Estimated by a model fitted to DFT

{"formula": "Pm-3m SmRh(110) on P4132 Nb3Al2C(110)", "xc": "estimated r2SCAN+rVV10", "work of separation [J/m^2]": 3.25}
{"formula": "silver(110)/diniobium carbide (100)", "xc": "estimated r2SCAN+rVV10", "work of separation [J/m^2]": 2.68}
{"formula": "CuMnAs(100)/gallium phosphide (100)", "xc": "estimated r2SCAN+rVV10", "remark": "this method failed a lab check: work of separation", "work of separation [J/m^2]": 1.79}
{"formula": "P-31c Ti6O(10-10) on I4/mmm VNi3(001)", "xc": "estimated r2SCAN+rVV10", "work of separation [J/m^2]": 4.9}